# Learned estimates of DFT results for real and hypothetical materials (not simulated directly)

According to ML-r2SCAN+rVV10, LaZrNb6Zn3In2 [P1] has a R(633 nm) of 56.9 %. At the ML-r2SCAN level, Mg5Ag4Sb4 [I4/m] shows a R(633 nm) of 51.5 %. According to ML-r2SCAN, Ti12GaMoRu6 [P-1] has a R(633 nm) of 58.1 %. According to ML-r2SCAN, Co3Ge2S2 [R-3m] has a R(633 nm) of 46.7 %. At the ML-r2SCAN+rVV10 level, Au5Bi2P2 [C2/m] shows a R(633 nm) of 57.3 %. According to ML-r2SCAN, Pd4NiIn3 [P4/mmm] has a R(633 nm) of 60.7 %. At the ML-r2SCAN level, Pd3Cu4Sc2 [C2/m] shows a R(633 nm) of 47.3 %. At the ML-r2SCAN level, S2NbV [P4/mmm] shows a R(633 nm) of 57.4 %. According to ML-r2SCAN, Ca3Fe4In7 [C2/m] has a R(633 nm) of 61.1 %. At the ML-r2SCAN level, HfNiRuZn [Pmmm] shows a R(633 nm) of 58.4 %. At the ML-r2SCAN level, NdCuSbO [P4/nmm] shows a R(633 nm) of 16.6 %. At the ML-r2SCAN level, Sr2Fe2Sn2C [C2/m] shows a R(633 nm) of 45.2 %.